Estimates for ideal, clean interfaces

Calculations on La2O2Te(103) [I4/mmm] grown on CsAu(110) [Pm-3m] with surrogate r2SCAN+rVV10 yield a W_sep of 0.56 J/m².

With surrogate r2SCAN+rVV10, we obtain for Fm-3m VH2(110) on R-3m Ti8C5(01-12) a W_sep of 3.74 J/m².